Values estimated by a neural network.

According to ML-DFT-r2SCAN, BaYNi₂BiS₆ (space group Cmcm) (temp. 300 K) has a tunnelling percent of conductivity of 17.

According to ML-DFT-r2SCAN, LiCaTi₆Bi₃N₁₀ (space group C2/m) has a mean sound speed of 3.4 km/s.

At the ML-DFT-r2SCAN level, La8ScAl7Ga6O33 (space group P21) shows an electron density of states mass of 1.3 m_e.

According to ML-DFT-HSE06, Rb₄Cd₂HgSbF₁₃ (space group Fmm2) has a predicted band gap with spin-orbit coupling of 3.5 eV.

According to ML-DFT-r2SCAN, Mg₂NiZn₃ (space group R-3m) has an interband ε2 (5 eV) of 4.4.

At the ML-DFT-r2SCAN level, O₂Sr₁₆Zn (space group R3m) shows a resistivity times mean free path along best axis of 49 ×10⁻¹⁶ Ω m².

According to ML-DFT-r2SCAN, BaCuInSn2 (space group Imm2) has a lowest plasma frequency of 3.1 eV.

According to ML-DFT-r2SCAN, Cu2SnSiP4 (space group I-4) (at 300 K) has a lattice thermal conductivity in 100 nm grains of 6 W/(m K).